{"compound": "Au₆GaSi (gold gallium silicide)", "space_group": "P1̄", "method": "ML-DFT-r2SCAN", "shear modulus [GPa]": 19}
{"compound": "V₉Hg₂Ga₁₆ intermetallic", "space_group": "R3̄m", "system": "(0001) slab", "method": "ML-DFT-r2SCAN", "E_vac − EF [eV]": 4.5}
{"compound": "EuCo4O8", "space_group": "P42/n", "system": "at 300 K", "method": "ML-r2SCAN+U", "phonon thermal conductivity of the isotopically pure crystal [W/m-K]": 20}
{"compound": "HfGa4Al", "space_group": "P4/mmm", "system": "Al and Ga on each other's sites, charge: 0", "method": "ML-DFT-r2SCAN", "defect formation energy E_form of a closely spaced antisite pair [eV]": 0.0}
{"compound": "Si₀.₅₃La₀.₄₇O₁.₆₁₁N₀.₁₀₃ glass", "method": "an ML model of a learned potential", "density [g/cm^3]": 4.5}
{"compound": "hexagonal WN(101̄2)/tetragonal NbP(103) interface", "method": "ML-r2SCAN+rVV10", "remark": "this method failed a lab check", "work of separation [J/m^2]": 3.8}
{"compound": "RbLa₄Tl₃S₈ (rubidium lanthanum thallium sulfide)", "space_group": "R3̄m", "method": "ML-DFT-r2SCAN", "average electron effective mass [m₀]": 1.2}
{"compound": "C5H11Cl2N3", "space_group": "P21", "method": "ML-DFT-HSE06", "predicted energy band gap [eV]": 5.8}
{"compound": "Y₆Ge₃SeO₂", "space_group": "C2/m", "method": "ML-r2SCAN+rVV10", "plasma frequency ωp [eV]": 1.9}
{"compound": "Sr₅Au₅Zn₂ intermetallic", "space_group": "C2/m", "method": "ML-DFT-r2SCAN", "plasma frequency ωp [eV]": 3.4}
{"compound": "Li12ZrSnW2S16", "space_group": "P-4m2", "method": "ML-r2SCAN and r2SCAN+rVV10", "ε_inf": 3.8}
{"compound": "SrCoGe2", "space_group": "Cmcm", "method": "ML-DFT-r2SCAN", "plasma frequency ωp [eV]": 3.2}
{"compound": "Nd14Hf14MgO50", "space_group": "P4212", "method": "ML-DFT-r2SCAN", "remark": "without LO-TO splitting", "highest optical phonon frequency at Γ [cm-1]": 764}
{"compound": "interface between amorphous Dy₂Ti₂O₇ and Si", "method": "ML-r2SCAN with hybrid band edges", "remark": "a learned potential made the glass; this method failed a lab check; 4f levels left out", "conduction band discontinuity (insulator relative to the semiconductor) [eV]": 0.8}
{"compound": "Ti3BeSi5", "space_group": "Imma", "method": "ML-DFT-r2SCAN", "shear modulus [GPa]": 115}
{"compound": "ScIr on a GaN(0001) substrate", "method": "ML-DFT-r2SCAN", "interfacial energy [J/m^2]": 1.3}
{"compound": "CrTa₂O₅N", "space_group": "Cmmm", "method": "ML-r2SCAN+U", "average electron effective mass [m₀]": 0.9}
{"compound": "GaSn₄Te₂ (gallium tin telluride)", "space_group": "R3̄m", "system": "(0001) slab", "method": "ML-DFT-r2SCAN", "E_vac − EF [eV]": 5.1}
{"compound": "cubic TiN(100)/cubic Bi₁₂GeO₂₀(100) interface", "method": "ML-r2SCAN+rVV10", "remark": "this method failed a lab check", "work of separation [J/m^2]": 1.4}
{"compound": "BiTeSe", "space_group": "C2/m", "system": "(20-1) surface", "method": "an ML model of the study of adsorption in HSE06 (starting from r2SCAN's structures)", "HSE06 adsorption energy of CO [eV]": -0.1}
{"compound": "BaY₂Si₆ (barium yttrium silicide)", "space_group": "P4₂mc", "system": "(101) slab", "method": "ML-DFT-r2SCAN", "E_vac − EF [eV]": 3.5}
{"compound": "O14H17N3", "space_group": "P-1", "method": "ML-r2SCAN+rVV10", "average electron effective mass [m₀]": 16}
{"compound": "tetragonal TiAl₃(101)/cubic BaS(100) interface", "method": "ML-r2SCAN+rVV10 with HSE06 band edges", "remark": "this method failed a lab check", "Schottky barrier Φn [eV]": 0.3}
{"compound": "Li18P17TcO36", "space_group": "P3m1", "method": "ML-DFT-HSE06", "predicted energy band gap [eV]": 2.3}